# Estimates from a network trained on simulations for materials that may not exist (not calculations)

| Crystal | Space group | Method | Remark | Result |
|---|---|---|---|---|
| Cu3Au(111) contact to MoTe2 monolayer | - | ML-r2SCAN+rVV10 with HSE06 band edges | this method failed a lab check | φ_Bn 0.5 eV |
| MnLuSi2 | No. 65 | ML-r²SCAN | - | predicted band-gap energy 0.0 eV |